Properties predicted by machine learning for possibly hypothetical materials (not calculations).

formula & space group & theory & elastic modulus c44 [GPa] \\
\hline
Al3 Be1 Ru2 U3 & P-62m & ML-DFT (r2SCAN) & 67.1 \\
Pt1 Ru1 Sn2 Ta2 & I-42d & ML-DFT (r2SCAN) & 79.3 \\